# Output of a DFT surrogate for real and hypothetical materials

We ran ML-r²SCAN+rVV10 on double-layer Ti$_{2}$PS$_{2}$ (remark: this method failed a lab check) and found that its interfacial work of separation is 0.371 J/m^2.
We ran ML-r²SCAN on GaF$_{3}$ (R3m) and found that its estimated E$_{gap}$ is 6.09 eV.
When the Zr$_{3}$Au$_{2}$Sb(100) surface (Pbcm) is calculated with ML-r²SCAN, the surface energy σ is 1.34 J/m^2.
We ran ML-r²SCAN on the Sc$_{2}$Si$_{2}$O$_{7}$(102) surface (P2$_{1}$/c) and found that its valence band maximum below the vacuum level is 7.36 eV.
We ran ML-r²SCAN+rVV10 on ZnWGeO$_{x}$ glass (Zn:W:Ge = 50:30:20) (remark: a learned potential made the glass) and found that its tensile modulus is 58 GPa.
When R$\bar{3}$m ScAlCO(01$\bar{1}$2) with a R$\bar{3}$m PdCoO$_{2}$(01$\bar{1}$2) overlayer is calculated with ML-r²SCAN+rVV10 (remark: this method failed a lab check), the separation work is 1.73 J/m^2.
We ran ML-HSE06 with spin–orbit coupling on Hg0.1875Zn0.8125Se/Al0.5Ga0.5As0.75Sb0.25 on GaAs(001) (remark: this method failed a lab check) and found that its electron barrier from Hg$_{0.1875}$Zn$_{0.8125}$Se into Al$_{0.5}$Ga$_{0.5}$As$_{0.75}$Sb$_{0.25}$ is 0.66 eV.
We ran ML-HSE06 on GeTaO$_{4}$ (Fmm2) and found that its ε$_{inf}$ is 4.46.
We ran ML-r²SCAN on an isolated Ru impurity in Ta (P6$_{3}$/mmc) and found that its solution enthalpy referenced to the pure solute element is -0.80 eV.
We ran ML-PBEsol on the (112) surface of LiMg2Zn4Al (P4/mmm) and found that its vacuum work function is 3.96 eV.
We ran ML-r²SCAN+rVV10 on silicon zirconium magnesium oxide glass (Zr/(Si+Zr+Mg) = 0.14, Mg/(Si+Zr+Mg) = 0.09) (remark: a learned potential made the glass) and found that its mass density is 2.68 g cm⁻³.
When the (101) surface of La7ScTi4O20 (C2/m) (from the bulk band edges) is calculated with ML-r²SCAN, the valence band maximum below the vacuum level is 6.04 eV.
We ran ML-r²SCAN+U+rVV10 on Mn$_{2}$CrTi$_{2}$O$_{8}$ (P1) and found that its CBM effective mass is 5.8 m₀.
We ran ML-r²SCAN+rVV10 on I$\bar{4}$2d CuBS$_{2}$(101) with a P4/nmm ZrSiSe(001) overlayer (remark: this method failed a lab check) and found that its separation work is 0.50 J/m^2.
We ran ML-r²SCAN on Lu$_{2}$Cu$_{2}$Sn (P4/mbm) and found that its formation energy per atom is -0.47 eV atom⁻¹.
When Bi vacancy in KNaBi2Te4 (R-3m) is calculated with ML-HSE06 (remark: further charges may be stable), the donor level (+/0) above E$_{v}$ is 0.52 eV.
We ran ML-r²SCAN+rVV10 on single-layer TiS$_{3}$ on a TaN(100) electrode and found that its energy per unit area to separate the interface into unrelaxed slabs is 3.84 J/m^2.
When a neutral Tl vacancy in Rb3Mn4TlO10 (C2) (Tl-rich) is calculated with ML-r²SCAN+rVV10, the defect formation enthalpy ΔH$_{f}$ is 2.59 eV.
We ran ML-r²SCAN with HSE06 band edges on a sulfur antisite on the zinc site in Gd$_{2}$ZnS$_{4}$ (Pnma) (remark: further charges may be stable) and found that its acceptor level (0/-) above E$_{v}$ is 1.46 eV.
We ran ML-r²SCAN on Ge$_{4}$Ir$_{4}$O$_{5}$ (P$\bar{1}$) and found that its formation energy per atom is -0.93 eV atom⁻¹.
When a CaY/a-ZrO$_{2}$ stack, with 7 O/nm² at the interface is calculated with ML-r²SCAN (remark: a learned potential made the glass), the work per unit area to separate the interface without relaxation is 3.86 J/m^2.
We ran ML-r²SCAN+rVV10 with HSE06 band edges on Fm$\bar{3}$m BaS(100)/Pm$\bar{3}$m LaAlO$_{3}$(110) and found that its hole barrier from BaS into LaAlO$_{3}$ is 1.66 eV.
We ran ML-r²SCAN with HSE06's shift on NbSiAlO$_{x}$ glass (Nb:Si:Al = 66:26:8) (remark: a learned potential made the glass; this method failed a lab check) and found that its estimated Tauc gap energy E$_{T}$ is 4.35 eV.
We ran ML-r²SCAN on a Nb$_{3}$Sb contact on BeTe(110) and found that its interface energy per unit area is 1.03 J/m^2.
We ran ML-r²SCAN on CaZn(PO$_{4}$)(OH) (P2$_{1}$2$_{1}$2$_{1}$) and found that its CBM effective mass is 0.47 m₀.
We ran ML-r²SCAN on RbDy$_{2}$Ag$_{3}$Se$_{5}$ (Cmcm) and found that its CBM effective mass is 0.265 m₀.
When Fe$_{12}$CO$_{4}$(PO$_{4}$)$_{7}$ (P1) is calculated with ML-r²SCAN+U, the bulk modulus is 98 GPa.
When an amorphous SiO$_{2}$/HfO$_{2}$ gate stack with 3.6×10¹⁴ cations/cm² in its NdO_x dipole layer is calculated with ML-r²SCAN (remark: a learned potential made the glass; this method failed a lab check; the HfO2 is largely crystalline), the ΔVt is -0.574 V.
When ZnAl$_{2}$Se$_{2}$S$_{2}$ (C2) is calculated with ML-r²SCAN+rVV10, the estimated E$_{gap}$ is 3.04 eV.
When Mg$_{16}$PdTi$_{15}$O$_{48}$ (R3) is calculated with ML-r²SCAN, quasi-harmonic to first order, the r2SCAN-calculated average linear thermal expansivity at T = 300 K is 8.0 10⁻⁶/K.
When P6$_{3}$mc CdSe(10$\bar{1}$0) with a P6$_{3}$/mmc PtSb(10$\bar{1}$0) overlayer is calculated with ML-r²SCAN+rVV10 (remark: this method failed a lab check), the separation work is 0.55 J/m^2.
When single-layer antimonene on a Pd(110) electrode is calculated with ML-r²SCAN+rVV10 with HSE06 band edges (remark: this method failed a lab check), the Schottky barrier height for electrons is 1.03 eV.